Estimates, from a fitted model

For each compound: ML-estimated band gap [eV]; ML-estimated formation enthalpy [eV/atom]; ML-estimated volume per atom [Å³]; ML-estimated melting point [kelvins]; ML-estimated rigidity modulus [GPa]
Cl$_{0.2}$F$_{1.8}$, 6.03, -0.84, 13.76, 135, 4.65
In2GeS, 0.81, -0.33, 26.7, 844, 21.3
AlHSe$_2$ [Pnma, orthorhombic], 3.68, -0.64, 22.9, 652, 10.5
BaCuSb$_{0.9}$Cr$_{0.1}$Se$_3$, 1.25, -0.96, 27.0, 1057, 18.0
Na2Te4MoO12, 3.33, -1.50, 14.95, 936, 20.6
CsGaI3, 2.30, -1.11, 43.6, 666, 5.4
Cu$_2$CdGeS$_{3.8}$Se$_{0.2}$, 1.94, -0.51, 20.1, 1220, 27.8
Ga$_{0.89}$C$_{0.11}$N, 3.47, -0.62, 11.55, 1904, 98
In$_2$SiAg$_2$Te$_6$, 1.16, -0.28, 31.0, 958, 14.3
Eu$_3$Cd$_6$B$_2$P$_8$, 1.13, -0.59, 21.6, 1254, 31.3
InSbSe$_3$, 1.24, -0.41, 26.4, 922, 15.1
Rb$_2$HfClI$_3$Br$_2$ [Fm$\bar{3}$m, cubic], 2.81, -1.69, 37.5, 974, 7.2
CoNi$_{0.9}$Ba$_{0.1}$O$_2$, 2.46, -1.36, 10.19, 1775, 67
ZnS$_{0.6}$O$_{0.4}$, 2.97, -1.32, 16.43, 1748, 36.7
RbCe$_2$CuSe$_4$ [Cmcm, orthorhombic], 1.55, -1.76, 28.4, 1492, 19.1
antimony pentasulfide (Sb$_2$S$_5$) [P2$_1$/c, monoclinic], 1.97, -0.20, 24.9, 659, 12.6
Ba0.9Ca0.1V2O6, 2.78, -2.65, 15.22, 1330, 24.1
Ce$_2$TlAgSe$_4$, 1.41, -1.51, 27.4, 1507, 21.2
Co$_8$Br$_2$O$_{11}$, 2.50, -1.05, 11.84, 1461, 42.9
Cd$_{0.06}$Be$_{2.94}$P$_2$, 1.56, -0.46, 12.99, 1846, 64
Zn0.9Ga0.13P0.1S0.87, 2.76, -0.95, 19.82, 1604, 33.9
RbI0.06Cl0.94, 7.72, -2.22, 36.8, 958, 7.3
Eu$_{0.9}$Sr$_{0.1}$HgSnS$_4$, 2.12, -1.03, 25.1, 1138, 18.5
Ag1.98Na0.02WO4, 3.24, -1.35, 14.47, 1014, 11.2